Values estimated by a neural network for possibly hypothetical materials (not calculations):

With ML-r²SCAN+rVV10, we obtain for the NbAs2 (20-1) (C2/m)/MgSb2O6 (101) (P4_2/mnm) interface a minimum distance across the interface d_min of 1.8 angstrom.